# A fitted model's guesses for materials that may not exist (not simulated directly)

compound, space group, method, mean electron mass [m_e]
orthorhombic BeSiN₂, "Pna2₁, #33", "ML-HSE06 with spin-orbit coupling where it matters, over all directions", 0.5
rhombohedral Y₃Mn₂Sb₃O₁₄, "R3̄m, #166", ML-r2SCAN+U, 0.4
monoclinic LiTeO₂Br, "P2₁/m, #11", ML-DFT-r2SCAN, 0.8
monoclinic CsPuO₂(CO₃), "C2/m, #12", ML-r2SCAN+U, 13